Estimates for ideal, clean interfaces

I4/mcm TiSb2(112) on Cmc21 Si2N2O(100) | ML-predicted r²SCAN+rVV10 (remark: this method failed a lab check: work of separation) | work of separation: 2.82 J/m²
Ba$_{2}$OTe(001) covered by FeNi(001) | ML-predicted r²SCAN+rVV10 (remark: this method failed a lab check: work of separation) | work of separation: 0.63 J/m²